# Predictions of a model fitted to DFT for possibly hypothetical materials (not first-principles results)

We ran ML-r2SCAN on Cr on InAlAs2(110) and found that its interface energy is 1.64 J/m². We ran ML-r2SCAN on the ErPt2/Ga2AsP (110) interface and found that its interface energy is 0.46 J/m². When the Sc3Si5/3C-SiC (110) interface is calculated with ML-r2SCAN, the interface energy is 1.88 J/m². We ran ML-r2SCAN on LaPd5 on AlGaAs2(001) and found that its interface energy is -0.10 J/m². When the NbAl3/GaP (100) interface is calculated with ML-r2SCAN, the interface energy is 1.13 J/m². We ran ML-r2SCAN on the TaAl3/Si (110) interface, with interfacial Cl and found that its interface energy is 0.96 J/m². When La5Si3 on 4H-SiC(0001) is calculated with ML-r2SCAN, the interface energy is 1.51 J/m². When the MoRh3/InAlP2 (001) interface is calculated with ML-r2SCAN, the interface energy is 0.08 J/m². We ran ML-r2SCAN on the HfGe/GaN (10-10) interface and found that its interface energy is 0.59 J/m². When the BePd/ZnTe (110) interface is calculated with ML-r2SCAN, the interface energy is 0.93 J/m². We ran ML-r2SCAN on the IrGa/ZnO (10-10) interface and found that its interface energy is 0.89 J/m². We ran ML-r2SCAN on NiGe on CdTe(001) and found that its interface energy is 1.13 J/m².